Q: What does ML-r²SCAN+rVV10 give for glassy W47Ge24Te29 (remark: a learned potential made the glass)?
A: The volumetric mass density is 10.76 g/cm³.

Task: estimate the ML-r²SCAN+rVV10 result for glassy (SnO2)0.684(Sc2O3)0.316 (remark: a learned potential made the glass).
Answer: volumetric mass density 5.42 g/cm³

Q: What does ML-DFT-r2SCAN give for melt-quenched amorphous Ni40Co26Fe19B15 (remark: a learned potential made the glass)?
A: The volumetric mass density is 8.27 g/cm³.

Q: What does ML-r²SCAN+rVV10 give for glassy (Nb2O5)0.235(MgO)0.444(ZrO2)0.321 (remark: a learned potential made the glass)?
A: The volumetric mass density is 4.60 g/cm³.

Q: What does ML-r²SCAN+rVV10 give for amorphous Sn74Mg16As10 oxide (remark: a learned potential made the glass)?
A: The volumetric mass density is 5.99 g/cm³.

Task: estimate the ML-DFT-r2SCAN result for amorphous Fe78W11P11 (remark: a learned potential made the glass).
Answer: volumetric mass density 9.07 g/cm³

Q: What does ML-r²SCAN+rVV10 give for glassy (WO3)0.55(ZrO2)0.45 (remark: a learned potential made the glass)?
A: The volumetric mass density is 5.57 g/cm³.

Task: estimate the ML-r²SCAN+rVV10 result for glassy (HfO2)0.473(TiO2)0.452(Al2O3)0.075 (remark: a learned potential made the glass).
Answer: volumetric mass density 6.50 g/cm³